Approximate values: calculated results with some random noise added.

Modelling the 1L MoS2/Ti3C2Cl2 interface (remark: this method failed a lab check: a barrier's change between two contacts, against spectra) with approximate r2SCAN+rVV10 with HSE06 band edges, one finds that the n-type SBH is -0.23 eV.
If approximate hybrid DFT (HSE06) is used for Sn on Zn's site next to a vacancy of O in wurtzite ZnO (P63mc), the resulting binding energy E_b (energy cost of separating the pair) for neutral defects is about 0.4 eV.
What does approximate DFT (r2SCAN) give for the ΔE_seg (Si0.25Ge0.75 bulk → interface) of lead replacing germanium or silicon at the interface between the Ge layer and the Si0.25Ge0.75(001) substrate (sheet concentration of 1.59×10¹⁴ atoms/cm²) (remark: the alloy is an ordered stand-in)? -0.05 eV.
Based on approximate DFT (r2SCAN), the transition level ε(+/0) measured from the VBM for Ga on As's site next to Ga on As's site in zinc-blende GaAs (F-43m) is estimated at about -0.2 eV.
The short answer is that the approximate DFT (r2SCAN) segregation energy normalized by the number of defects for a 4-fold supercell of the Σ11(113) copper grain boundary with carbon segregated to interstices 1 and 3 is -0.73 eV.
In the approximate r2SCAN+rVV10 with HSE06 band edges description of the PtS2/WSSe vdW heterojunction, the electron barrier from WSSe into PtS2 is about -1.15 eV.
For reference, the approximate hybrid DFT (HSE06) transition level ε(2+/0) measured from the VBM for a complex of C substituting for N and a N-site vacancy in β-Si3N4 is 0.77 eV.
The value we adopt for the approximate DFT (r2SCAN) binding energy E_b (energy cost of separating the pair) for C_O′′ + Ti_Hf× → (C_O–Ti_Hf)′′ of a complex of C substituting for O and Ti substituting for Hf in ferroelectric orthorhombic HfO2 is about 0.93 eV.
Modelling Si on Sc's site next to Si on Sc's site in cubic Sc2O3 (Ia-3) with approximate hybrid DFT (HSE06), one finds that the binding energy E_b (energy cost of separating the pair) for Si_Sc′ + Si_Sc′ → (Si_Sc–Si_Sc)′′ is 0.4 eV.
We consider the Si0.78125Ge0.125Sn0.09375–Si0.21875Ge0.75Sn0.03125 heterointerface, pseudomorphic on Si0.59375Ge0.40625(001), for which the approximate HSE06+SOC electron barrier from Si0.78125Ge0.125Sn0.09375 into Si0.21875Ge0.75Sn0.03125 is about 0.37 eV.
